Q: What does ML-r2SCAN+rVV10 give for Ba2Bi2O2S3 in C2/m (at 300 K)?
A: The isotopically pure lattice thermal conductivity is 1.81 W/(m K).

Task: estimate the ML-r2SCAN+rVV10 result for Ga2 Ge1 S1 in I-42d.
Answer: mean lattice thermal conductivity with one isotope of each element at 300 K by the Boltzmann equation in r2SCAN 10.6 W/(m K)